Surrogate-model predictions

{"compound": "β-Si3N4", "system": "substitutional Sr impurity at the Si site neighboring a substitutional Be impurity at the Si site (SrSi–BeSi)", "method": "estimated HSE06", "remark": "shallow levels aren't counted", "(−2/−3) triple acceptor level above the valence band [eV]": 2.82}